Estimated by a model fitted to DFT

Task: estimate the ML-estimated r²SCAN+rVV10 result for Pm3̄m CoGa(110) deposited on I4̄2d CuInSe₂(110) (remark: this method failed a lab check: work of separation).
Answer: ideal work of separation (W_sep) 1.28 J/m2

Q: What does ML-estimated r²SCAN+rVV10 give for R3̄c InF₃(0001) deposited on P2₁/m HfS₃(001)?
A: The ideal work of separation (W_sep) is 0.26 J/m2.

Q: What does ML-estimated r²SCAN+rVV10 give for Pmmn Cu₃Sn(100) deposited on C2/m TaSb₂(201̄)?
A: The ideal work of separation (W_sep) is 1.54 J/m2.

Task: estimate the ML-estimated r²SCAN+rVV10 result for Pm3̄m PbTiO₃(100) deposited on R3̄m CdCN₂(011̄2).
Answer: ideal work of separation (W_sep) 0.87 J/m2